Machine-learning estimates, not calculations

- Pbam Ru5Si3(010) grown on P4/nmm PaAs2(001): ML-estimated r2SCAN+rVV10 work of separation W_sep 2.94 J m⁻²
- P63/mmc Hf2S(0001) grown on P63/mmc Ru2B3(10-12): ML-estimated r2SCAN+rVV10 work of separation W_sep 5.02 J m⁻²
- Pm-3n Nb3Pt(110) on P3121 GeO2(10-11): ML-estimated r2SCAN+rVV10 (remark: this method failed a lab check: work of separation) work of separation W_sep 3.46 J m⁻²
- I4/mcm Nb5Si3(101) grown on I4/mcm CuAl2(211): ML-estimated r2SCAN+rVV10 work of separation W_sep 3.34 J m⁻²